Surrogate-model predictions

The N_C-Ag_C associate in 4H-silicon carbide in P6_3mc was studied in surrogate hybrid DFT (HSE06) (remark: shallow levels aren't counted), where its (-1/-2) defect level above the top of the valence band equals 2.29 eV.